Estimates, from a fitted model

Columns: ML-estimated band gap [eV]; ML-estimated enthalpy of formation [eV/atom]; ML-estimated Debye temperature [kelvin]; ML-estimated volume per atom [Å³]
Cs<sub>2</sub>Si<sub>3</sub>(BiS<sub>5</sub>)<sub>2</sub>, 2.13, -0.86, 193, 26.9
Ba<sub>6</sub>Ta<sub>2</sub>O<sub>11</sub>, 3.95, -3.20, 288, 17.31
Ni<sub>0.93</sub>Nb<sub>0.07</sub>O, 3.55, -1.38, 583, 9.43
Ge0.2Ti0.8O2 (P63/mmc), 3.10, -3.00, 654, 10.87
Sr<sub>4</sub>TeP<sub>2</sub>, 1.65, -1.43, 245, 31.1
FeF<sub>0.25</sub>Cl<sub>1.75</sub>, 3.92, -1.30, 237, 20.8
Sb<sub>2</sub>Te<sub>2.2</sub>S<sub>0.8</sub>, 0.43, -0.17, 176, 30.0
chromium trisulfide (CrS<sub>3</sub>), 1.09, -0.63, 374, 17.48
As1.6Bi6.4Se9, 0.45, -0.29, 171, 27.9
RbVTe3 (P21/c), 0.42, -0.63, 127, 33.5
Yb<sub>0.03</sub>Mg<sub>0.97</sub>Cl<sub>2</sub>, 7.13, -2.25, 280, 22.4
Zr<sub>5</sub>Ag<sub>3</sub>P<sub>5</sub>Se<sub>18</sub>S<sub>6</sub>, 1.71, -0.76, 199, 24.0
K<sub>6</sub>La<sub>1.31</sub>Nb<sub>2.69</sub>S<sub>22</sub>, 2.02, -1.09, 228, 25.6
YSeO<sub>3</sub>F, 4.87, -2.63, 318, 15.14
NaInS<sub>1.42</sub>Se<sub>0.58</sub>, 2.77, -1.05, 269, 22.1
Cl<sub>6</sub>Cs<sub>2</sub>Os, 1.73, -1.49, 126, 29.6